Approximate values from a learned model for real and hypothetical materials (not calculations)

crystalline Ru3Zr on amorphous HfSiO4
functional: ML-DFT (r2SCAN)
remark: a learned potential made the glass
W$_{sep}$ (unrelaxed): 2.3 J/m^2

V3Be on amorphous ZrO2
functional: ML-DFT (r2SCAN)
remark: a learned potential made the glass
W$_{sep}$ (unrelaxed): 3.7 J/m^2

BaTa gate electrode on amorphous HfO$_{2}$
functional: ML-DFT (r2SCAN)
remark: a learned potential made the glass
W$_{sep}$ (unrelaxed): 2.3 J/m^2

crystalline HfVN2 on amorphous HfO2
functional: ML-DFT (r2SCAN)
remark: a learned potential made the glass
W$_{sep}$ (unrelaxed): 2.4 J/m^2

C$_{3}$Cu gate electrode on amorphous Al$_{2}$O$_{3}$
functional: ML-DFT (r2SCAN)
remark: a learned potential made the glass
W$_{sep}$ (unrelaxed): 1.2 J/m^2

CrPt gate electrode on amorphous HfO$_{2}$
functional: ML-DFT (r2SCAN)
remark: a learned potential made the glass
W$_{sep}$ (unrelaxed): 2.6 J/m^2

Hf$_{3}$Au gate electrode on amorphous SiO$_{2}$
functional: ML-DFT (r2SCAN)
remark: a learned potential made the glass
W$_{sep}$ (unrelaxed): 2.4 J/m^2

crystalline Nb$_{3}$MoN$_{4}$ gate electrode on amorphous ZrO$_{2}$
functional: ML-DFT (r2SCAN)
remark: a learned potential made the glass
W$_{sep}$ (unrelaxed): 2.3 J/m^2

crystalline NbTcC$_{2}$ gate electrode on amorphous HfO$_{2}$
functional: ML-DFT (r2SCAN)
remark: a learned potential made the glass
W$_{sep}$ (unrelaxed): 1.5 J/m^2

largely disordered Pd$_{3}$Ta gate electrode on amorphous Al$_{2}$O$_{3}$, with 4.5 interfacial O atoms per nm²
functional: ML-DFT (r2SCAN)
remark: a learned potential made the glass
W$_{sep}$ (unrelaxed): 2.7 J/m^2

crystalline IrC gate electrode on amorphous ZrO$_{2}$, with 4.5 interfacial O atoms per nm²
functional: ML-DFT (r2SCAN)
remark: a learned potential made the glass
W$_{sep}$ (unrelaxed): 3.0 J/m^2

AlSr gate electrode on amorphous Al$_{2}$O$_{3}$
functional: ML-DFT (r2SCAN)
remark: a learned potential made the glass
W$_{sep}$ (unrelaxed): 1.9 J/m^2

Ti$_{3}$Rh gate electrode on amorphous Al$_{2}$O$_{3}$, with 2 interfacial O atoms per nm²
functional: ML-DFT (r2SCAN)
remark: a learned potential made the glass
W$_{sep}$ (unrelaxed): 3.3 J/m^2

AlCd gate electrode on amorphous Al$_{2}$O$_{3}$
functional: ML-DFT (r2SCAN)
remark: a learned potential made the glass
W$_{sep}$ (unrelaxed): 1.1 J/m^2

AuLa on amorphous ZrO2
functional: ML-DFT (r2SCAN)
remark: a learned potential made the glass
W$_{sep}$ (unrelaxed): 3.2 J/m^2

GaN$_{3}$ gate electrode on amorphous Al$_{2}$O$_{3}$, with 4.5 interfacial O atoms per nm²
functional: ML-DFT (r2SCAN)
remark: a learned potential made the glass
W$_{sep}$ (unrelaxed): 2.6 J/m^2